Values estimated by a neural network (not first-principles results).

With ML-r²SCAN, we obtain for Cu4In3Si(113) surface in P4/mmm an E_vac − E_F of 4.34 eV. Calculations on the (110) surface of La2BiTe in I41/amd with ML-r²SCAN+rVV10 yield an E_vac − E_F of 2.98 eV. Calculations on Y2Mg15Zn2(01-12) surface in R-3m with ML-r²SCAN yield an E_vac − E_F of 3.61 eV. With ML-r²SCAN, we obtain for Ti2VGe2(01-12) surface in P-3m1 an E_vac − E_F of 4.32 eV. With ML-r²SCAN, we obtain for the (110) surface of CaCu9Al4 in I4/mcm an E_vac − E_F of 3.63 eV. Calculations on ZnGa4AlAs6(201) surface in P-4m2 with ML-r²SCAN yield an E_vac − E_F of 5.16 eV. With ML-r²SCAN, we obtain for YZrIr(100) surface in Pnma an E_vac − E_F of 2.76 eV. With ML-LDA, we obtain for Y4CoAg(111) surface in F-43m an E_vac − E_F of 3.36 eV. Calculations on the (100) surface of Se2Pt in Pnma with ML-r²SCAN yield an E_vac − E_F of 5.37 eV. With ML-r²SCAN+rVV10, we obtain for Rb3InTe(110) surface in Pnma an E_vac − E_F of 2.01 eV. Calculations on Y6Rh5Ag(111) surface in Cmmm with ML-r²SCAN yield an E_vac − E_F of 3.13 eV. With ML-r²SCAN, we obtain for Mo2Ni3(001) surface in I4/mmm an E_vac − E_F of 4.79 eV.